Values estimated by a neural network for materials that may not exist (not first-principles results)

1. Mg₀.₇Ga₀.₃O₀.₈₄N₀.₂₁/AlGaAs₂ insulator-semiconductor interface: ML-r2SCAN with hybrid band edges (remark: a learned potential made the glass; this method failed a lab check) conduction band offset (Mg₀.₇Ga₀.₃O₀.₈₄N₀.₂₁ relative to AlGaAs₂) 0.0 eV
2. amorphous Ti0.6Ta0.4O1.89N0.21 on GaSb: ML-r2SCAN with hybrid band edges (remark: a learned potential made the glass; this method failed a lab check) conduction band offset (Ti₀.₆Ta₀.₄O₁.₈₉N₀.₂₁ relative to GaSb) 0.8 eV
3. amorphous Sc0.9Mg0.1O1.45 on InGaSb2: ML-r2SCAN with hybrid band edges (remark: a learned potential made the glass; this method failed a lab check) conduction band offset (Sc₀.₉Mg₀.₁O₁.₄₅ relative to InGaSb₂) 2.9 eV
4. amorphous Al0.5Sn0.5O1.5N0.17 on Ga2AsSb: ML-r2SCAN with hybrid band edges (remark: a learned potential made the glass; this method failed a lab check) conduction band offset (Al₀.₅Sn₀.₅O₁.₅N₀.₁₇ relative to Ga₂AsSb) 0.3 eV
5. Al₀.₆Be₀.₄O₀.₉₅N₀.₂₄/4H-SiC insulator-semiconductor interface: ML-r2SCAN with hybrid band edges (remark: a learned potential made the glass; this method failed a lab check) conduction band offset (Al₀.₆Be₀.₄O₀.₉₅N₀.₂₄ relative to 4H-SiC) 1.1 eV
6. Ti₀.₉Al₀.₁O₁.₆₇N₀.₁₉/4H-SiC insulator-semiconductor interface: ML-r2SCAN with hybrid band edges (remark: a learned potential made the glass; this method failed a lab check) conduction band offset (Ti₀.₉Al₀.₁O₁.₆₇N₀.₁₉ relative to 4H-SiC) -0.6 eV
7. amorphous Tm0.7Ti0.3O1.65 on Si: ML-r2SCAN with hybrid band edges (remark: a learned potential made the glass; this method failed a lab check; 4f levels left out) conduction band offset (Tm₀.₇Ti₀.₃O₁.₆₅ relative to Si) 1.2 eV
8. Zr₀.₇Ti₀.₃O₁.₈₅/Ge insulator-semiconductor interface: ML-r2SCAN with hybrid band edges (remark: a learned potential made the glass; this method failed a lab check) conduction band offset (Zr₀.₇Ti₀.₃O₁.₈₅ relative to Ge) 1.7 eV